Machine-learning estimates for known or invented materials (not calculations).

Calculations on the (001) surface of Pd2Si in Pnma with ML-r²SCAN+rVV10 yield a work function Φ of 4.69 eV.